Estimates, from a fitted model

For each compound: ML-estimated shear modulus [GPa]; ML-estimated Youngs modulus [GPa]; ML-estimated Debye temperature [kelvin]; ML-estimated average atomic volume [Å³]; ML-estimated melting temperature [K]
Ca2.99Zn0.01Fe1.96Al0.04Si3O12 | 89, 220, 720, 10.95, 1816
LiTe3F19 | 9.4, 23, 200, 14.47, 357
ZrTi2 | 36.1, 100, 300, 19.58, 1720
Nb0.03Ta0.97C0.99 | 221, 512, 600, 10.98, 4047
La0.98Ba0.02B6.09 | 127, 300, 750, 10.28, 2972
Fe3O | 45.0, 130, 330, 11.06, 1360
Eu2Pb0.8H0.2 | 17.5, 42, 150, 34.3, 1270
hexagonal VN2 (#180) | 170, 410, 830, 8.54, 1753
HSe | 5.5, 14, 160, 18.27, 306
Pr0.92Ce0.08 | 14.8, 38, 140, 34.6, 1120
La6S | 18.7, 49, 160, 34.2, 1282
Y2Te4O11 | 33.6, 80, 300, 14.67, 1260
SrCrTe4 | 15.8, 40, 170, 30.7, 1168
orthorhombic BaBiS2I (#63) | 15.1, 38, 170, 31.8, 1161
NiGeO3 | 95, 250, 610, 9.82, 1886
TaC0.7455N0.2485 (Fm-3m) | 207, 490, 540, 10.83, 3747